* SnCsSe2S [P-1, no. 2], 300 K: ML-r²SCAN+rVV10 heat capacity weighted anharmonic linewidth percent of frequency 3.60
* Be13C5N2 [Cm, no. 8], 300 K: ML-DFT (r2SCAN) heat capacity weighted anharmonic linewidth percent of frequency 0.85
* MgSrSiO4 [P-4, no. 81], 300 K: ML-DFT (r2SCAN) heat capacity weighted anharmonic linewidth percent of frequency 3.26
* TaAlNi2O6 [P21/m, no. 11], 300 K: ML-DFT (r2SCAN) heat capacity weighted anharmonic linewidth percent of frequency 1.86
* NbCu3Se2O2 [Cmm2, no. 35], 300 K: ML-DFT (r2SCAN) heat capacity weighted anharmonic linewidth percent of frequency 3.75
* HfGeO4 [P-1], at 300 K: ML-DFT (r2SCAN) heat capacity weighted anharmonic linewidth percent of frequency 1.48
* WNbBa2N5 [Cmc21, no. 36], 300 K: ML-DFT (r2SCAN) heat capacity weighted anharmonic linewidth percent of frequency 2.10
* P3SeS3 [P21/m, no. 11], 300 K: ML-r²SCAN+rVV10 heat capacity weighted anharmonic linewidth percent of frequency 1.57
* GaCaNd3Te7 [P63, no. 173], 300 K: ML-DFT (r2SCAN) heat capacity weighted anharmonic linewidth percent of frequency 2.03
* palladium(IV) chloride (PdCl4) [Fdd2, no. 43], 300 K: ML-DFT (r2SCAN) heat capacity weighted anharmonic linewidth percent of frequency 2.14
* OsSeS [P213, no. 198], 300 K: ML-DFT (r2SCAN) heat capacity weighted anharmonic linewidth percent of frequency 0.29
* Mg7Sr6F26 [Immm, no. 71], 300 K: ML-DFT (r2SCAN) heat capacity weighted anharmonic linewidth percent of frequency 6.24